amorphous Si45Zr31Ni24 oxynitride with 30% N by ML-r²SCAN+rVV10 (remark: a learned potential made the glass) → mean coordination of the cations 4.79
melt-quenched amorphous Ti-Ge-Si-La-O (cation ratio Ti:Ge:Si:La = 63:16:12:9) by ML-r²SCAN+rVV10 (remark: a learned potential made the glass) → mean coordination of the cations 5.34
amorphous Zn56Si34Fe10 oxide by ML-r²SCAN+rVV10 (remark: a learned potential made the glass) → mean coordination of the cations 4.22
melt-quenched amorphous Si-Y-O (cation ratio Si:Y = 86:14) by ML-r²SCAN+rVV10 (remark: a learned potential made the glass) → mean coordination of the cations 4.24
melt-quenched amorphous Al19Zr18.2Si3.2O35.7N23.8 by ML-r²SCAN+rVV10 (remark: a learned potential made the glass) → mean coordination of the cations 5.05
amorphous Hf79Mg21 oxide by ML-r²SCAN+rVV10 (remark: a learned potential made the glass) → mean coordination of the cations 6.10
melt-quenched amorphous Si-P-B-Li-O (cation ratio Si:P:B:Li = 50:20:17:13) by ML-r²SCAN+rVV10 (remark: a learned potential made the glass) → mean coordination of the cations 3.84
melt-quenched amorphous Zr33.3Al4.1O41.9N20.6 by ML-r²SCAN+rVV10 (remark: a learned potential made the glass) → mean coordination of the cations 5.95
melt-quenched amorphous In37.3Zn8.8O32.4N21.6 by ML-r²SCAN+rVV10 (remark: a learned potential made the glass) → mean coordination of the cations 5.01
melt-quenched amorphous Si31.2Ti5.9O40.3N22.6 by ML-r²SCAN+rVV10 (remark: a learned potential made the glass) → mean coordination of the cations 4.13
melt-quenched amorphous Hf-Si-Ta-O (cation ratio Hf:Si:Ta = 54:23:23) by ML-r²SCAN+rVV10 (remark: a learned potential made the glass) → mean coordination of the cations 5.58
melt-quenched amorphous (Hf0.62Ge0.38)O2 by ML-r²SCAN+rVV10 (remark: a learned potential made the glass) → mean coordination of the cations 5.62
melt-quenched amorphous Zn-In-Ga-Sn-O (cation ratio Zn:In:Ga:Sn = 51:25:13:11) by ML-r²SCAN+rVV10 (remark: a learned potential made the glass) → mean coordination of the cations 4.81
melt-quenched amorphous Si27.4Al12.9O31.1N28.7 by ML-r²SCAN+rVV10 (remark: a learned potential made the glass) → mean coordination of the cations 4.08
melt-quenched amorphous Hf-Y-P-Ta-O (cation ratio Hf:Y:P:Ta = 61:23:8:8) by ML-r²SCAN+rVV10 (remark: a learned potential made the glass) → mean coordination of the cations 6.24
amorphous Hf54La25Ge14Y7 oxide by ML-r²SCAN+rVV10 (remark: a learned potential made the glass) → mean coordination of the cations 6.26